Ge9Si (space group I-4) / ML-r2SCAN / direction-averaged phonon thermal conductivity of the isotopically pure crystal at 300 K from the Boltzmann transport equation with r2SCAN: 48 W/m-K
orthorhombic C4H4Li2O6 (space group C222_1), at 300 K / ML-r2SCAN+rVV10 / k_L (no isotope scattering): 2.45 W/m-K
tetragonal Cd3MgTe4 (space group I-42m) / ML-r2SCAN+rVV10 / direction-averaged phonon thermal conductivity of the isotopically pure crystal at 300 K from the Boltzmann transport equation with r2SCAN: 4.0 W/m-K
monoclinic Al6SnO11 (space group C2/m), temperature: 300 / ML-r2SCAN / direction-averaged phonon thermal conductivity of the isotopically pure crystal at 300 K from the Boltzmann transport equation with r2SCAN: 20.6 W/m-K
trigonal Nb3InTeBrCl7 (space group P3m1), at 300 K / ML-r2SCAN+rVV10 / k_L (no isotope scattering): 1.84 W/m-K
HfRu2Se6 (space group Pmn21), at 300 K / ML-r2SCAN+rVV10 / k_L (no isotope scattering): 7.6 W/m-K
tetragonal Be2SiGeAs4 (space group I-4) / ML-r2SCAN / direction-averaged phonon thermal conductivity of the isotopically pure crystal at 300 K from the Boltzmann transport equation with r2SCAN: 67 W/m-K
monoclinic Si39BC39As (space group Cm), at 300 K / ML-r2SCAN / k_L (no isotope scattering): 247 W/m-K